| formula | symmetry | theory | predicted least direct gap [eV] |
|---|---|---|---|
| ZnAgCsCl₄ | P2₁/m | ML-HSE06 | 4.59 |
| FeTi6SbO16 | Pna21 | ML-HSE06 | 3.55 |